Predictions of a model fitted to DFT for known or invented materials (not first-principles results)

VGeAs(1 1 0) (space group P4/nmm) was studied in ML-r2SCAN+rVV10, where its work function equals 4.48 eV.
Within ML-r²SCAN, Ba3ScAlGeO8 (space group Pc) is found to have a bulk modulus of 92 GPa.
Within ML-r2SCAN+rVV10 with HSE06 band edges, a Ni3Ge(100) contact on ZnF2(100), coincidence cell 2 (remark: this method failed a lab check) is found to have an electron barrier of 1.77 eV.
Within ML-r2SCAN+rVV10, LaScO3(100) (orthorhombic perovskite type) covered by Mg(0001) (remark: this method failed a lab check) is found to have a work of separation of 1.00 J/m².